Estimates for ideal, clean interfaces

Compound	Method	Remark	W_sep [J/m2]
tetragonal MnF₂ (110) covered by monoclinic InTaO₄ (111̄)	surrogate r2SCAN+rVV10	-	0.76
cubic Na (110) covered by cubic Al (110)	surrogate r2SCAN+rVV10	-	0.94
P63/mmc Pt2Si3(10-10) on Fm-3m MgSe(100)	surrogate r2SCAN+rVV10	this method failed a lab check: work of separation	0.64
cubic FeCo (110) covered by cubic ThRh₃ (100)	surrogate r2SCAN+rVV10	-	4.36
Fm-3m YB12(110) on Fm-3m Li2Te(110)	surrogate r2SCAN+rVV10	this method failed a lab check: work of separation	1.03
cubic TiNiSn (110) covered by cubic Na (110)	surrogate r2SCAN+rVV10	this method failed a lab check: work of separation	1.5
tetragonal SrWO₄ (001) covered by rhombohedral CaCN₂ (011̄2)	surrogate r2SCAN+rVV10	-	0.72
monoclinic ZnV₂O₆ (001) covered by hexagonal NbAu₂ (101̄0)	surrogate r2SCAN+rVV10	this method failed a lab check: work of separation	2.84
cubic GaAs (110) covered by orthorhombic Cr₃C₂ (100)	surrogate r2SCAN+rVV10	this method failed a lab check: work of separation	2.59
cubic Cs (111) covered by cubic PtSn₂ (111)	surrogate r2SCAN+rVV10	-	0.81
cubic Na₃OCl (100) covered by orthorhombic Nb₃B₄ (001)	surrogate r2SCAN+rVV10	this method failed a lab check: work of separation	2.12
orthorhombic Cr₃C₂ (101) covered by tetragonal Nb₅Se₄ (110)	surrogate r2SCAN+rVV10	-	2.16
P-6m2 MoP(10-11) on R-3c AlF3(0001)	surrogate r2SCAN+rVV10	this method failed a lab check: work of separation	0.59
P4/mmm TiAl(001) on R-3c Al2O3(01-12)	surrogate r2SCAN+rVV10	this method failed a lab check: work of separation	2.17
tetragonal WSi₂ (101) covered by hexagonal WC (101̄0)	surrogate r2SCAN+rVV10	-	3.91
trigonal Ge₂Sb₂Te₅ (0001) covered by trigonal Se (101̄0)	surrogate r2SCAN+rVV10	-	0.25
La(001) on RuO2(110) (rutile structure)	surrogate r2SCAN+rVV10	this method has passed no lab check, and failed one on pairs that react	4.85
P6/mmm MgB2(10-11) on Pm-3m TiRu(110)	surrogate r2SCAN+rVV10	-	4.14
cubic BAs (111)B covered by cubic Ca (111)	surrogate r2SCAN+rVV10	this method failed a lab check: work of separation	2.15
tetragonal K₂PtCl₄ (100) covered by hexagonal MnSb (101̄1)	surrogate r2SCAN+rVV10	this method failed a lab check: work of separation	0.38
Fm-3m HoAs(100) on Pnnm Pd2B(010)	surrogate r2SCAN+rVV10	-	1.77
rhombohedral Ni₃S₂ (101̄1) covered by tetragonal TiAl (001)	surrogate r2SCAN+rVV10	-	4.11
P63/mmc Er(10-10) on Fm-3m LuS(100)	surrogate r2SCAN+rVV10	-	1.7
hexagonal ScAl₃C₃ (0001) covered by orthorhombic RuSb₂ (110)	surrogate r2SCAN+rVV10	-	1.83